Surrogate-model predictions

| formula | theory | remark | result |
|---|---|---|---|
| Hf2Ge(211)/Cd(0001) interface | ML-estimated r2SCAN+rVV10 | - | work per unit area to separate the interface into two free surfaces 1.92 J m-2 |
| Nb2Se(001)/Tm(0001) interface | ML-estimated r2SCAN+rVV10 | - | work per unit area to separate the interface into two free surfaces 2.41 J m-2 |
| Ca(001) on LaPO4(001) (monazite structure) | ML-estimated r2SCAN+rVV10 | this method failed a lab check: a work of adhesion's change between two substrates | reversible work per unit area to separate the interface into two free surfaces 0.98 J m-2 |
| MnSe(100)/P(010) interface | ML-estimated r2SCAN+rVV10 | - | work per unit area to separate the interface into two free surfaces 0.44 J m-2 |
| Pnma PrScO3(100) on P4mm BaTiO3(110) | ML-estimated r2SCAN+rVV10 | - | work per unit area to separate the interface into two free surfaces 2.79 J m-2 |
| Fe3Al2Si4(010)/tetragonal BaTiO3(110) interface | ML-estimated r2SCAN+rVV10 | this method failed a lab check: work of separation | work per unit area to separate the interface into two free surfaces 2.03 J m-2 |
| Cu3Al(100)/LiTl(110) interface | ML-estimated r2SCAN+rVV10 | - | work per unit area to separate the interface into two free surfaces 1.73 J m-2 |
| Ta2AlC(0001)/Ga2Te5(101) interface | ML-estimated r2SCAN+rVV10 | this method failed a lab check: work of separation | work per unit area to separate the interface into two free surfaces 3.07 J m-2 |
| P-3m1 Pd3P2S8(0001) on P63mc InN(0001)B | ML-estimated r2SCAN+rVV10 | - | work per unit area to separate the interface into two free surfaces 0.69 J m-2 |
| Ir(111) on KMgF3(110) | ML-estimated r2SCAN+rVV10 | this method failed a lab check: a work of adhesion's change between two substrates | reversible work per unit area to separate the interface into two free surfaces 0.53 J m-2 |
| WC(11-20)/YNi2(110) interface | ML-estimated r2SCAN+rVV10 | - | work per unit area to separate the interface into two free surfaces 4.35 J m-2 |
| Ga4GeO8(001)/TlBiS2(10-14) interface | ML-estimated r2SCAN+rVV10 | - | work per unit area to separate the interface into two free surfaces 0.57 J m-2 |
| Co2Si(001)/CoAl(110) interface | ML-estimated r2SCAN+rVV10 | - | work per unit area to separate the interface into two free surfaces 3.66 J m-2 |
| Ni(111) on LaScO3(010) (orthorhombic perovskite structure) | ML-estimated r2SCAN+rVV10 | this method failed a lab check: a work of adhesion's change between two substrates | reversible work per unit area to separate the interface into two free surfaces 1.44 J m-2 |
| P4/mmm CuAu(110) on P63/mmc Lu(0001) | ML-estimated r2SCAN+rVV10 | - | work per unit area to separate the interface into two free surfaces 3.63 J m-2 |
| I-43m Li3NbO4(110) on Fm-3m K2S(110) | ML-estimated r2SCAN+rVV10 | - | work per unit area to separate the interface into two free surfaces 0.63 J m-2 |
| Fm-3m PrH2(111) on C2/m CuAl(001) | ML-estimated r2SCAN+rVV10 | - | work per unit area to separate the interface into two free surfaces 1.87 J m-2 |
| Ir(111)/FeAl6(001) interface | ML-estimated r2SCAN+rVV10 | - | work per unit area to separate the interface into two free surfaces 5.22 J m-2 |
| Fm-3m ThN(100) on I4/mmm Na2HgO2(001) | ML-estimated r2SCAN+rVV10 | this method failed a lab check: work of separation | work per unit area to separate the interface into two free surfaces 2.83 J m-2 |
| Fd-3m ZrW2(111) on P21 Te2O5(001) | ML-estimated r2SCAN+rVV10 | this method failed a lab check: work of separation | work per unit area to separate the interface into two free surfaces 5.35 J m-2 |
| Pm-3m ScRh3(100) on P4/mmm MnIr(110) | ML-estimated r2SCAN+rVV10 | - | work per unit area to separate the interface into two free surfaces 4.89 J m-2 |
| Rh(110)/Ba3SnO(100) interface | ML-estimated r2SCAN+rVV10 | - | work per unit area to separate the interface into two free surfaces 2.74 J m-2 |
| Al(111)/Zr3O(10-11) interface | ML-estimated r2SCAN+rVV10 | - | work per unit area to separate the interface into two free surfaces 2.83 J m-2 |
| Ti3InN(100)/BaMoO3(100) interface | ML-estimated r2SCAN+rVV10 | - | work per unit area to separate the interface into two free surfaces 5 J m-2 |